Neural-network predictions for possibly hypothetical materials (not simulated directly)

ML-r2SCAN run on monoclinic Hg4SeS3 (#5), (10-1) facet finished: surface energy per unit area = 0.21 J m-2
ML-r2SCAN+rVV10 with HSE06 band edges run on monolayer PbI2 supported on Pb(110) (remark: this method failed a lab check) finished: electron Schottky barrier = -0.28 eV
ML-r2SCAN run on orthorhombic Ni4CoGd (#65) finished: bulk modulus K = 156 GPa
ML-r2SCAN+rVV10 run on tetragonal GaGe3 (#115), (210) facet finished: surface energy per unit area = 1.03 J m-2
ML-DD-RSH-CAM run on ScPSe (P21/c), N on Se's site (remark: further charges may be stable) finished: (0/1-) thermodynamic transition level above the valence band edge = 0.02 eV
ML-r2SCAN run on C20H17N3 (P21), (001) surface, from the bulk band edges finished: valence band maximum below the vacuum level = 5.16 eV
ML-r2SCAN run on orthorhombic OsRu2Mn (#40) finished: bulk modulus K = 266 GPa
ML-HSE06 run on trigonal W3Si2O13 (#157), tungsten on the silicon site (W_Si) (remark: further charges may be stable) finished: (1+/0) thermodynamic transition level above the valence band edge = 3.51 eV
ML-r2SCAN on a learned potential's paths run on orthorhombic Mo2Co2GaCrC2 (#66), chromium vacancy (V_Cr) diffusion, path: the easiest finished: migration barrier = 2.81 eV
ML-HSE06 run on trigonal Al4PdW7 (#164) finished: estimated bandgap = 0.00 eV
ML-r2SCAN+rVV10 run on monoclinic NdAsO3 (#11) finished: static dielectric constant ε0 = 17.8
ML-r2SCAN+rVV10 with HSE06 band edges run on CoAl(110)/Li3PO4(010) (lithiophosphate type) interface finished: electron Schottky barrier = 4.24 eV
ML-r2SCAN run on tetragonal Pt5HfSc4 (#139), (001) facet finished: work function Φ = 4.29 eV
ML-r2SCAN+rVV10 with HSE06 band edges run on NiAl(110) on Al2O3(01−12) (corundum structure) finished: electron Schottky barrier = 3.91 eV
ML-r2SCAN+rVV10 with HSE06 band edges run on P-3m1 Er2O2Se(0001) on P-3m1 Nd2O2S(0001) (remark: 4f levels left out) finished: valence-band offset (film minus the substrate) = 1.25 eV
ML-r2SCAN with HSE06's shift run on glassy (WO3)0.925(Al2O3)0.038(La2O3)0.038 (remark: a learned potential made the glass; this method failed a lab check) finished: estimated Tauc-plot optical bandgap = 4.09 eV
ML-r2SCAN+rVV10 run on trigonal Hg2TiTe2S8 (#156) finished: isotope-pure κph at room temperature, averaged over directions (BTE, r2SCAN) = 0.86 W m-1 K-1
ML-r2SCAN with hybrid band edges run on Ho0.5B0.5O0.33N0.78/AlGaAs2 gate stack (remark: a learned potential made the glass; this method failed a lab check; 4f levels left out) finished: conduction band offset (insulator relative to the semiconductor) = 0.94 eV
ML-r2SCAN run on trigonal GaBaIO6 (#149) finished: estimated bandgap = 3.36 eV
ML-RPBE run on monoclinic CrAl7Tb8B16O48 (#12), (11-1) facet finished: ΔE_ads(OH) at the RPBE level = 0.80 eV
ML-r2SCAN, quasi-harmonic to first order run on hexagonal GaCaC3 (#191) finished: direction-averaged linear expansion coefficient αL(300 K) computed with the r2SCAN functional = 11.4 ppm/°C
ML-r2SCAN run on Cu2InAlTe4 (I-4), neutral Te vacancy, Te-rich finished: defect formation enthalpy ΔHf = 2.52 eV
ML-r2SCAN with HSE06 band edges run on Ni2In deposited on 3C-SiC(001) (remark: this method failed a lab check) finished: electron Schottky barrier = 0.70 eV
ML-r2SCAN run on orthorhombic Zn3La6Ba4I2O21 (#71), (013) facet finished: valence band maximum below the vacuum level = 4.40 eV